ML-r2SCAN predicts that AgZnCr4Se8 (space group F-43m, No. 216) has a bulk modulus K of 74 GPa. ML-r2SCAN predicts that melt-quenched amorphous Al22.6Ti6.7Zr6.3Hf1.5O62.9 (remark: a learned potential made the glass) has an ε(0) of 14.4. ML-HSE06+D3 gives Zr11AlIn3Sb4N16 (space group I-42m, No. 121) a formation enthalpy of -1.34 eV atom⁻¹. ML-r²SCAN+rVV10 with HSE06 band edges gives monolayer SnSe2 on NbS2 (remark: this method failed a lab check) a Schottky barrier to the conduction band of 0.98 eV.